At the ML-r2SCAN level, a-Co0.55Na0.13B0.32 (remark: a learned potential made the glass) shows an energy of formation of 0.09 eV atom⁻¹. At the ML-r2SCAN level, glassy Mo0.3Ga0.13B0.57 (remark: a learned potential made the glass) shows an energy of formation of -0.02 eV atom⁻¹. According to ML-r2SCAN+rVV10, glassy Ti0.54W0.46O2.46 (remark: a learned potential made the glass) has an energy of formation of -2.72 eV atom⁻¹. At the ML-r2SCAN level, glassy Zr0.17Mo0.07B0.76 (remark: a learned potential made the glass) shows an energy of formation of -0.35 eV atom⁻¹. At the ML-r2SCAN+rVV10 level, glassy Al0.53Sr0.47O1.265 (remark: a learned potential made the glass) shows an energy of formation of -3.25 eV atom⁻¹. According to ML-r2SCAN+rVV10, glassy Hf0.41Ti0.32Al0.27O1.865 (remark: a learned potential made the glass) has an energy of formation of -3.47 eV atom⁻¹. According to ML-r2SCAN+rVV10, amorphous Ti59Ta37Ge4 oxide (remark: a learned potential made the glass) has an energy of formation of -3.12 eV atom⁻¹. According to ML-r2SCAN+rVV10, glassy Ga0.19Ge0.31Si0.12Te0.38 (remark: a learned potential made the glass) has an energy of formation of -0.02 eV atom⁻¹. According to ML-r2SCAN+rVV10, glassy Nb0.95Ge0.05O2.475 (remark: a learned potential made the glass) has an energy of formation of -2.78 eV atom⁻¹. At the ML-r2SCAN level, a-Ni0.46La0.29B0.25 (remark: a learned potential made the glass) shows an energy of formation of -0.30 eV atom⁻¹. According to ML-r2SCAN+rVV10, amorphous As33In35Se32 (remark: a learned potential made the glass) has an energy of formation of -0.31 eV atom⁻¹. According to ML-r2SCAN+rVV10, glassy Ca0.53B0.36Si0.11O1.29 (remark: a learned potential made the glass) has an energy of formation of -3.07 eV atom⁻¹. According to ML-r2SCAN+rVV10, glassy SiAlZrBOxNy (Si:Al:Zr:B = 55:31:9:5, O:N = 78:22) (remark: a learned potential made the glass) has an energy of formation of -2.59 eV atom⁻¹. According to ML-r2SCAN+rVV10, glassy Bi0.77Y0.23O1.5 (remark: a learned potential made the glass) has an energy of formation of -1.85 eV atom⁻¹. According to ML-r2SCAN+rVV10, amorphous Sb24As25La51 (remark: a learned potential made the glass) has an energy of formation of -1.18 eV atom⁻¹. According to ML-r2SCAN+rVV10, glassy Y0.53Zr0.25Al0.12Ta0.1O1.725 (remark: a learned potential made the glass) has an energy of formation of -3.67 eV atom⁻¹. According to ML-r2SCAN+rVV10, glassy B0.85Al0.15O1.5 (remark: a learned potential made the glass) has an energy of formation of -2.63 eV atom⁻¹. According to ML-r2SCAN+rVV10, amorphous Ge36B64 (remark: a learned potential made the glass) has an energy of formation of 0.25 eV atom⁻¹. At the ML-r2SCAN+rVV10 level, glassy Si0.79Nb0.21O2.105 (remark: a learned potential made the glass) shows an energy of formation of -2.94 eV atom⁻¹. At the ML-r2SCAN+rVV10 level, glassy As0.19Sb0.19Te0.38Se0.24 (remark: a learned potential made the glass) shows an energy of formation of 0.00 eV atom⁻¹. At the ML-r2SCAN+rVV10 level, glassy Si0.6Mg0.18Ti0.13Al0.09O1.775 (remark: a learned potential made the glass) shows an energy of formation of -3.02 eV atom⁻¹. At the ML-r2SCAN+rVV10 level, amorphous As57Ge11S32 (remark: a learned potential made the glass) shows an energy of formation of -0.01 eV atom⁻¹. According to ML-r2SCAN+rVV10, glassy ZnOxNy (O:N = 46:54) (remark: a learned potential made the glass) has an energy of formation of -0.69 eV atom⁻¹. According to ML-r2SCAN+rVV10, glassy Zn0.16Ge0.22Te0.62 (remark: a learned potential made the glass) has an energy of formation of -0.06 eV atom⁻¹.